Estimated by a model fitted to DFT

| Crystal | Theory | Remark | Result |
|---|---|---|---|
| P6/mmm ScB2(0001) on Pm-3n V3Ge(111) | ML-predicted r2SCAN+rVV10 | - | work of separation (WoS) 5.64 J m⁻² |
| P21/m ZrTe3(001) on Fddd TiSi2(111) | ML-predicted r2SCAN+rVV10 | - | work of separation (WoS) 0.63 J m⁻² |
| V(110) bonded to Y-ended YB2(0001) (aluminium diboride structure) | ML-predicted r2SCAN+rVV10 | this method has passed no lab check, and failed one on pairs that react | interfacial cleavage energy 3 J m⁻² |
| FeNi(001)/PtSb(10-10) stack | ML-predicted r2SCAN+rVV10 | - | work of separation (WoS) 2.68 J m⁻² |
| Ag(100)/TiW(110) [bcc (110)] stack | ML-predicted r2SCAN+rVV10 | - | work of separation (WoS) 2.99 J m⁻² |
| Li3P(0001)/SrF2(111) stack | ML-predicted r2SCAN+rVV10 | - | work of separation (WoS) 0.97 J m⁻² |
| ScTe(10-10)/BaCu2S2(101) stack | ML-predicted r2SCAN+rVV10 | this method failed a lab check: work of separation | work of separation (WoS) 1.09 J m⁻² |
| Ni3Si(111)/Si(111) stack | ML-predicted r2SCAN+rVV10 | this method failed a lab check: work of separation | work of separation (WoS) 3.33 J m⁻² |
| CuZn(110) on NiSi(011) (MnP structure) | ML-predicted r2SCAN+rVV10 | this method has passed no lab check, and failed one on pairs that react | interfacial cleavage energy 2.73 J m⁻² |
| Ru4Si3(010)/Bi2SiO5(100) stack | ML-predicted r2SCAN+rVV10 | this method failed a lab check: work of separation | work of separation (WoS) 2.03 J m⁻² |
| Ta2Ni(110)/Cd(0001) stack | ML-predicted r2SCAN+rVV10 | - | work of separation (WoS) 2.79 J m⁻² |
| TaO2(100)/Be(0001) stack | ML-predicted r2SCAN+rVV10 | - | work of separation (WoS) 1.68 J m⁻² |